Machine-learning estimates, not calculations

m-HfO2, Al on Hf's site next to As on O's site
functional: ML-HSE06
binding energy when E_F lies at mid-gap: 0.86 eV